Surrogate-model predictions

estimated HSE06 gives an interstitial N atom in the first coordination shell of the Zn_Si substitutional defect in beta-Si3N4 (P63/m) a stabilization energy of the pair in Zn_Si(-2) + N_i(+1) → Zn_Si–N_i(-1) of 2.15 eV.
estimated HSE06 predicts that a complex of substitutional In on the Ga sublattice and O on the Ga site in monoclinic Ga2O3 has a binding energy for all-neutral constituents of 0.31 eV.
ML-estimated HSE06 predicts that the C_i defect adjacent to Au at a site normally held by C in diamond (C) has a binding energy associated with Au_C(+1) + C_i(+1) → Au_C–C_i(+2) of 4.71 eV.
estimated HSE06 gives an extra Li atom between lattice sites paired with C occupying one Si site at nearest-neighbour distance in 4H-SiC a binding energy of the neutral pair of 0.66 eV.
ML-estimated HSE06 gives the 1NN complex of the S_Si substitutional defect with Lu occupying one Si site in diamond cubic Si (Fd-3m) a binding energy (Fermi level at mid-gap) of 2 eV.
ML-HSE06 predicts that a complex of nitrogen at an oxygen site and interstitial copper in bixbyite Y2O3 has a charge-neutral pair binding energy of 3.46 eV.
ML-estimated HSE06 predicts that a complex of Mg occupying one Zn site and the Si-on-Zn substitution at nearest-neighbour separation in crystalline InGaZnO4, with Ga and Zn ordered in rows has a binding energy (positive if they attract) (between neutral defects) of 0.04 eV.
ML-estimated HSE06 predicts that one Mg atom in place of a host Zn atom with Si substituting for O as its nearest neighbour in wurtzite ZnO has an energy released by the reaction Mg_Zn(0) + Si_O(+1) → Mg_Zn–Si_O(+1) of 0 eV.
ML-HSE06 gives a complex of a single C atom replacing Zr and Si occupying one Hf site at nearest-neighbour separation in Hf0.5Zr0.5O2 in hafnia's polar orthorhombic form, with Hf and Zr in alternate (001) planes a binding energy with the Fermi level at mid-gap of 1.11 eV.
surrogate HSE06 predicts that substitutional Be on the Si site in the first coordination shell of N substituting for O in Si2N2O (Cmc21) has a binding energy at E_F = mid-gap of -1.15 eV.
estimated HSE06 predicts that a complex of substitutional Ti on the Al sublattice and a Ni atom at an interstitial site in wurtzite AlN has a binding energy associated with Ti_Al(+1) + Ni_i(+2) → Ti_Al–Ni_i(+3) of -1.28 eV.
ML-HSE06 gives Ag substituting for In paired with Hf at an In site in zinc-blende InP (F-43m) an energy lowering upon pairing, Ag_In(-2) + Hf_In(+1) → Ag_In–Hf_In(-1) of 0.62 eV.
estimated HSE06 gives a single Be atom replacing Si as a nearest neighbour of substitutional N on the O site in α-quartz SiO2 a fixed-charge binding energy for Be_Si(-2) + N_O(-1) → Be_Si–N_O(-3) of -2.28 eV.
ML-estimated HSE06 gives Si at a Sb site next to interstitial F in cubic GaSb a binding energy when E_F lies at mid-gap of 0.11 eV.
ML-HSE06 gives Li at an interstitial site directly beside the Ga monovacancy in zinc-blende GaP a binding energy with the Fermi level at mid-gap of 2.08 eV.
surrogate HSE06 predicts that the first-neighbour pair formed by substitutional Nb on the Hf site and the As-on-O substitution in monoclinic HfO2 has a binding energy of the +6 complex of -0.79 eV.
ML-estimated HSE06 gives Ba on W's site next to Mo on W's site in 2H-WSe2 a binding energy (positive if they attract) (Fermi level at mid-gap) of 0.05 eV.
ML-HSE06 gives one Li atom in place of a host Al atom immediately neighbouring one Re atom in place of a host Al atom in alpha-Al2O3 (R-3c) an energy lowering upon pairing, Li_Al(-1) + Re_Al(+3) → Li_Al–Re_Al(+2) of 2.77 eV.
ML-predicted HSE06 predicts that a single S atom replacing O paired with one Si atom in place of a host In atom at nearest-neighbour distance in bixbyite In2O3 (Ia-3) has a binding energy of the neutral pair of 0.58 eV.
ML-predicted HSE06 predicts that substitutional Ba on the Sn sublattice paired with Cl in place of one O atom in litharge-type SnO has a binding energy in the neutral charge state of 0.06 eV.
surrogate HSE06 predicts that the Mg_Zr-Mg_Zr complex in zircon-type ZrSiO4 has a charge-conserving binding energy for Mg_Zr(-1) + Mg_Zr(0) → Mg_Zr–Mg_Zr(-1) of 1.09 eV.
ML-HSE06 gives K on Ga's site next to S on As's site in zinc-blende GaAs a binding energy (positive if they attract) (Fermi level at the conduction band's bottom) of 1.31 eV.
ML-estimated HSE06 predicts that B occupying one Zr site and Y occupying one Zr site side by side in monoclinic ZrO2 has a binding energy of the pair in charge state -2 of 0.26 eV.
ML-estimated HSE06 gives an extra Co atom between lattice sites immediately neighbouring a single Cd atom replacing Ga in wurtzite GaN a charge-neutral pair binding energy of 3.48 eV.